formula; theory; remark; work of adhesion (Wad) [J m⁻²]
bilayer Nb3TeCl7; ML-r²SCAN+rVV10; this method failed a lab check; 0.24
double-layer Ta₂NS₂; ML-r²SCAN+rVV10; this method failed a lab check; 0.37
bilayer NiC4N2H8O4; ML-r²SCAN+rVV10; this method failed a lab check; 0.55
bilayer TiZrTe4; ML-r²SCAN+rVV10; this method failed a lab check; 0.34
double-layer Zn₂In₂S₅; ML-r²SCAN+rVV10; this method failed a lab check; 0.52
bilayer Ni2BiTe2; ML-r²SCAN+rVV10; this method failed a lab check; 0.44
bilayer AuRbBr4; ML-r²SCAN+rVV10; this method failed a lab check; 0.23
bilayer FeO; ML-r²SCAN+rVV10; this method failed a lab check; 0.42
double-layer Ta₂MoS₆; ML-r²SCAN+rVV10; this method failed a lab check; 0.37
double-layer AsSeS₄(SF); ML-r²SCAN+rVV10; this method failed a lab check; 0.24
double-layer SbTe₂; ML-r²SCAN+rVV10; this method failed a lab check; 0.36
double-layer CuS; ML-r²SCAN+rVV10; this method failed a lab check; 0.38
double-layer SiSb₂; ML-r²SCAN+rVV10; this method failed a lab check; 0.32
bilayer SiSb2S4; ML-r²SCAN+rVV10; this method failed a lab check; 0.28
bilayer SbI3; ML-r²SCAN+rVV10; this method failed a lab check; 0.19
double-layer Li₂WS₄; ML-r²SCAN+rVV10; this method failed a lab check; 0.18